A fitted model's guesses (not first-principles results)

ML-hybrid DFT (HSE06) gives interstitial Cu in BiCuMgS3 (P-3) (remark: further charges may be stable) a transition level above valence band (+1/0) of 1.50 eV. ML-r2SCAN, quasi-harmonic to first order gives tetragonal Ni$_{4}$GeO$_{5}$ (P4$_{2}$/m) a mean linear thermal expansion at 300 K by r2SCAN of 8.9 10⁻⁶/K. ML-HSE06 + SOC predicts that the Al$_{0.4375}$Ga$_{0.5625}$As/Al$_{0.3125}$Ga$_{0.6875}$P heterojunction (substrate: GaP(001)) (remark: this method failed a lab check) has a hole barrier from the first layer into the second of 0.66 eV. ML-DFT (r2SCAN) predicts that a (110)-oriented surface of manganese tungsten oxide (MnWO₄) (I4₁/a) has an ionization energy of 6.56 eV. ML-DFT (r2SCAN) gives the (100) face of orthorhombic Gd$_{3}$Pd$_{4}$Mg$_{4}$ (Immm) a work function of 3.48 eV. ML-DFT (r2SCAN) gives a neutral Sr vacancy defect (Vac$_\text{Sr}$) in trigonal Sr$_{2}$ZrZnCu$_{4}$SnGe$_{4}$ (P3m1) (Sr-rich) a formation energy of 3.20 eV. ML-DFT (PBEsol) gives cubic Ta$_{2}$B (Fm$\bar{3}$m) an estimated band gap of 0.00 eV. ML-r2SCAN+rVV10 gives I4/mmm CaO2(001) on Fd-3m YIr2(111) (remark: this method failed a lab check) a work of separation of 6.01 J/m². ML-DFT (r2SCAN) gives tetragonal NiCoIn$_{3}$ (I4mm) a formation energy of -0.01 eV per atom. ML-hybrid DFT (HSE06) gives Sc8Ti3S13 (P63/m) an estimated band gap of 0.25 eV. ML-DFT (r2SCAN) predicts that tetragonal Ni$_{31}$Si (I4/mmm) has a shear modulus of 102 GPa. ML-r2SCAN+rVV10 predicts that amorphous Si43Ga31B26 oxide (remark: a learned potential made the glass) has a formation energy of -2.53 eV/atom. ML-r2SCAN+rVV10 predicts that a neutral S vacancy defect (Vac$_\text{S}$) in monoclinic Be$_{2}$SeS$_{3}$ (Pm) (S-rich) has a formation energy of 1.36 eV. ML-DFT (r2SCAN) predicts that the (100) face of tetragonal Ba$_{16}$Cu$_{2}$Sb$_{4}$P$_{9}$ (P4/mmm) has a surface energy of 0.49 J/m². ML-DFT (r2SCAN) gives PSO5 (P-1) a formation energy of -1.52 eV per atom. ML-r2SCAN+rVV10 predicts that melt-quenched amorphous B–Si–La–O–N (23.2 at.% B, 11 at.% Si, 6.5 at.% La, 45.1 at.% O and 14.2 at.% N) (remark: a learned potential made the glass) has a density of 3.14 g/cm³.